Estimated by a model fitted to DFT

bixbyite In2O3 [Ia-3], nearest-neighbor pair of substitutional lithium on the indium sublattice and substitutional germanium on the indium sublattice | ML-estimated HSE06 (remark: shallow levels aren't counted) | distance of the +1/0 level below the conduction band 1.81 eV
fluorite CaF2, Sn on Ca's site next to interstitial O | ML-estimated HSE06 (remark: shallow levels aren't counted) | +1/0 level below the conduction band minimum 6.16 eV
Hf0.5Zr0.5O2 in hafnia's polar orthorhombic form, with Hf and Zr in alternate (001) planes, Ge occupying one Hf site in the first coordination shell of N on the O sublattice | ML-HSE06 (remark: shallow levels aren't counted) | charge transition level (+5/+3) below the conduction band minimum 4.35 eV
Cu2O [Pn-3m], Sc replacing a Cu atom beside La replacing a Cu atom | estimated HSE06 (remark: shallow levels aren't counted) | depth of the +3/+2 level below the CBM 1.63 eV
m-HfO2, Ta on the Hf sublattice immediately neighbouring an extra Li atom between lattice sites | surrogate HSE06 (remark: shallow levels aren't counted) | 0/-1 thermodynamic level below the CBM 0.11 eV
germanium, Cu substituting for Ge and In on the Ge sublattice on neighbouring sites | estimated HSE06 (remark: shallow levels aren't counted) | E_C − ε(0/-1) 0.7 eV
α-quartz SiO2, Y on Si's site next to a vacancy of O | ML-estimated HSE06 (remark: shallow levels aren't counted) | +1/-1 level below the conduction band minimum 3.32 eV
4H-SiC [P63mc], As_C-Cd_C complex | estimated HSE06 (remark: shallow levels aren't counted) | +2/+1 thermodynamic level below the CBM 2.72 eV
rutile SnO2, single Zn atom replacing Sn next to an interstitial K atom | ML-predicted HSE06 (remark: shallow levels aren't counted) | ε(+1/0) measured down from the conduction band edge 2.25 eV
quartz-type GeO2, Mo_Ge substitutional defect and substitutional Ga on the O site on neighbouring sites | surrogate HSE06 (remark: shallow levels aren't counted) | transition level below conduction band (+3/+2) 3.92 eV
wurtzite GaN [P63mc], Ta on Ga's site next to interstitial Li | surrogate HSE06 (remark: shallow levels aren't counted) | E_C − ε(+3/+2) 1.19 eV
rock-salt MgO, Cl_O-Ti_Mg pair | ML-estimated HSE06 (remark: shallow levels aren't counted) | energy of the +3/+2 transition below the conduction band bottom 4.02 eV